Estimates, from a fitted model

compound | ML-estimated forbidden gap [electronvolts]
Ba2LiAlS4, 3.87
Br6Cs2NaV, 2.18
Ba2P2Zn, 1.28
BeCl4Na2, 7.54
AuIn5Se8, 1.10
NaInS1.9Se0.1, 2.85
FeHfHgS4, 1.31
BiClFeLaO4, 2.00
NiS1.2Se0.8, 0.27
LaS3Y, 2.29
AlBa2HoTe5, 1.44
Ba2Sb1.26As0.74S5, 1.84
Cl3Na2Y, 1.75
NaP2Se6Yb, 1.33
Ba2FeSe6W, 0.56
LuHoO3, 5.91
BeV2O3.6S2.4, 1.66
FeGa2.74Al0.26, 0.39
Li3Zn3As7Se6S12, 2.06
Nd4Ge2.7Sn0.3Se12, 1.45
Cl12I3Rb4ScZr2, 3.00
BeP2Si, 2.02
KNa0.25Bi7.25Pb3.5Se15, 0.49
Tb5Co6.33N0.7S6.3O4, 0.66